Machine-learning estimates, not calculations

Formula, Case, Method, Remark, Transition level above valence band (+2/+1) [eV]
w-aluminium nitride, P–Sr complex (PAl–SrAl), ML-estimated HSE06 hybrid DFT, shallow levels aren't counted, 0.44